Rough figures, taken from calculations and perturbed at random

Task: estimate the approximate HSE06 result for the Zr_Hf substitutional defect next to the Y-on-Hf substitution in baddeleyite-type HfO2.
Answer: binding energy in the neutral charge state -0.18 eV